Surrogate-model predictions

Cu2O [Pn-3m], N on O's site next to Re on Cu's site
functional: ML-HSE06
remark: shallow levels aren't counted
thermodynamic +1/0 level above the valence band: 1.56 eV